Crystal	Symmetry	Method	m_h* [m_0]
Sr₆Bi₂SbB	P2₁/c	ML-r2SCAN+rVV10	2.39
Mg₃Ga₅VO₁₄	C2	ML-r2SCAN meta-GGA	6.8